Machine-learning estimates, not calculations

We ran estimated r2SCAN+rVV10 on Mo2B (001)/ZnAl2O4 (100) (remark: this method failed a lab check: work of separation) and found that its ideal work of separation is 3.5 J/m².
We ran estimated r2SCAN+rVV10 on PdSb2 (111)/WSe2 (0001) (remark: this method failed a lab check: work of separation) and found that its ideal work of separation is 0.8 J/m².
When Pa-3 SrN2O6(100) on I-42m Cu2HgGeS4(001) is calculated with estimated r2SCAN+rVV10, the ideal work of separation is 0.3 J/m².
We ran estimated r2SCAN+rVV10 on GaAs (111)B/KTbS2 (0001) and found that its ideal work of separation is 0.7 J/m².
We ran estimated r2SCAN+rVV10 on Ag(001) on KCl(110) (rock salt structure) (remark: this method failed a lab check: a work of adhesion's change between two substrates) and found that its ideal work of separation is 0.4 J/m².
We ran estimated r2SCAN+rVV10 on P-3m1 Sc2C(0001) on P42/nmc Nb4O5(201) and found that its ideal work of separation is 3.1 J/m².
We ran estimated r2SCAN+rVV10 on TaB2 (10-11)/BaSiO3 (001) (remark: this method failed a lab check: work of separation) and found that its ideal work of separation is 0.7 J/m².
We ran estimated r2SCAN+rVV10 on a CuPd (110)/fluorite-structured BaF2 (110) stack (remark: this method failed a lab check: a work of adhesion's change between two substrates) and found that its ideal work of separation is 0.5 J/m².